CoO4YZn (space group Imma) / ML-r²SCAN+U / hole mass parallel to the c-axis: 4.0 m0
AgFLaP (space group P4/nmm) / ML-r2SCAN / hole mass parallel to the c-axis: 2.62 m0